Machine-learning estimates for known or invented materials:

BaPr₂ZnS₅ (space group No. 2) by ML-r2SCAN+rVV10 → effective mass of holes 0.89 m_e
Ca2Rh4GeP3 (space group P-4m2) by ML-r2SCAN meta-GGA → estimated electronic band gap 0.00 eV
La₂GaBi₄ (space group No. 115) by ML-r2SCAN+rVV10 → plasma frequency 4.31 eV
Ba₂TiAl₂Zn₂Ga(103) (space group No. 139) by ML-r2SCAN meta-GGA → E_vac − E_F 2.94 eV
SrRuS₃(010) (space group No. 62) by ML-RPBE → H adsorption energy (RPBE) -0.17 eV
a-Zr₃₄In₁₀Se₅₆ by ML-r2SCAN+rVV10 (remark: a learned potential made the glass) → Young's modulus E 49.9 GPa
YInAl₂(110) (space group No. 123) by ML-RPBE → O adsorption energy (RPBE) -1.64 eV
Zr₃SnO₈ (space group No. 206), neutral vacancy on the O sublattice (V_O), μ_O at the O-rich limit by ML-r2SCAN meta-GGA → energy of formation 4.57 eV
YCoGa3 (space group Pm-3m), (210) surface by ML-r2SCAN meta-GGA → E_vac − E_F 3.90 eV
RuAl(110) on top of ZnAl₂O₄(001) by ML-r2SCAN+rVV10 (remark: this method failed a lab check) → work of separation W_sep 1.10 J m-2
cubic FeCo(110) deposited on chalcopyrite CuAlTe₂(001) by ML-r2SCAN+rVV10 (remark: this method failed a lab check) → work of separation W_sep 1.93 J m-2
Sr₂Ti₈NbVO₂₁ (space group No. 2) by ML-r2SCAN+U → B_0 106 GPa
BiScTe₃ (space group No. 160), Be replacing Sc (Be_Sc), at the chemical potential limit most favorable to the defect by ML-r2SCAN+rVV10 with HSE06 band edges (remark: further charges may be stable) → formation energy (E_F = E_g/2) 0.31 eV
GaAlTiO₅(110) (space group No. 2) by ML-RPBE → CH₃ adsorption energy (RPBE) 1.29 eV
AlGaP (Al content 50%)/GaPSb (Sb content 56.25%) interface on GaAs(001) by ML-HSE06 + spin-orbit coupling (remark: this method failed a lab check) → conduction-band offset (GaP₀.₄₃₇₅Sb₀.₅₆₂₅ minus Al₀.₅Ga₀.₅P) 0.41 eV
Ta₂NbSbAs₂O₁₅ (space group No. 203) by ML-r2SCAN meta-GGA → ε_∞ (r2SCAN) 4.21
Fe₂Cu₂O₅ (space group No. 147) by ML-r2SCAN+U → modulus of rigidity (G) 54 GPa
NH₄GdV₄O₁₂ (space group No. 15) by ML-r2SCAN meta-GGA → modulus of rigidity (G) 25.6 GPa
Rb3TiSe2 (space group C2/c), (31-1) surface by ML-r2SCAN+rVV10 → E_surf 0.24 J m-2
In₂O₃(0001) (space group No. 147) by ML-r2SCAN+rVV10 → ionisation energy 7.44 eV
Hg0.625Cd0.375Se/In0.1875Ga0.8125As0.6875Sb0.3125 on Ge(110) by ML-HSE06 + spin-orbit coupling (remark: this method failed a lab check) → valence-band offset (Hg₀.₆₂₅Cd₀.₃₇₅Se minus In₀.₁₈₇₅Ga₀.₈₁₂₅As₀.₆₈₇₅Sb₀.₃₁₂₅) -0.48 eV
CrVO4-type InVO₄(001) grown on cubic LaP(100), coincidence cell 2 by ML-r2SCAN+rVV10 with HSE06 band edges → valence-band offset (InVO₄ minus LaP) -3.28 eV
LiBaAs (space group P-6m2), C on As's site by ML-HSE06 hybrid DFT (remark: further charges may be stable) → (0/-1) level relative to the valence band maximum 0.93 eV
Nb, dilute limit of Sn doping by ML-r2SCAN meta-GGA → solution enthalpy referenced to the pure solute element -0.80 eV